Crystal & Symmetry & Theory & Ionic permittivity \\
\hline
ZnP2 & Pna21 & ML-DFT (r2SCAN) & 1.01 \\
CaCd2P2 & P-3m1 & ML-r²SCAN and r²SCAN+rVV10 & 9.4 \\
GeB2Te2O6 & P-42c & ML-r²SCAN and r²SCAN+rVV10 & 5.3 \\
Na2CaCoV2O8 & P-3 & ML-r²SCAN+U and HSE06 & 7.2 \\
La2OS2 & P21/c & ML-DFT (r2SCAN) & 12.9 \\
Ca2YSbO6 & Cc & ML-DFT (r2SCAN) & 13.4 \\
Ag2VHO4 & Amm2 & ML-DFT (r2SCAN) & 7.1 \\
Zn7Ga2FeSiO14 & P21/c & ML-r²SCAN+U and HSE06 & 8.1 \\